Output of a DFT surrogate for real and hypothetical materials:

ML-r2SCAN+rVV10 predicts that the (10-11) surface of RbGdS2 (R-3m) (from the bulk band edges) has an ionization potential of 4.51 eV.
ML-r2SCAN+rVV10 gives Sm2(CN2)3 (C2/m, no. 12) (remark: 4f levels left out) a predicted bandgap of 2.65 eV.
ML-r²SCAN predicts that the (101) surface of Bi8InAl7O24 (P-1) has an ionization potential of 5.69 eV.
ML-r²SCAN predicts that SrCdP2O7 (P-1, no. 2) has an enthalpy of formation of -2.60 eV/atom.
ML-r²SCAN gives TaCrCo (001) (Amm2, no. 38) an E_vac − EF of 4.24 eV.
ML-r²SCAN gives defect chalcopyrite HgAl2Te4 an average lattice thermal conductivity κL at 300 K without isotope scattering (Boltzmann transport equation, r2SCAN) of 1.89 W/m-K.
ML-r2SCAN+U gives Mg5VO6 (P2/m, no. 10) (at T = 300 K) a κL (isotopically pure) of 28.1 W/m-K.
ML-r2SCAN+rVV10 predicts that TlLaTm2S6 (P21/c, no. 14) has an effective mass of electrons of 0.88 mₑ.